ML estimates for known or invented materials (not first-principles results).

Ni8Pt2Si (C2/m), neutral missing platinum atom (v_Pt), Pt-rich
functional: ML-r²SCAN
defect formation enthalpy ΔHf: 1.75 eV